Machine-learning estimates, not calculations

crystal; symmetry; case; theory; migration barrier [eV]
SnO; P4/nmm; Ge on interstitial sites, q = 0, tetragonal; surrogate r2SCAN; 0.8
zinc-blende ZnSe; -; S on Se moving with a neighbouring V_Se, q = +1; surrogate HSE06; 2.01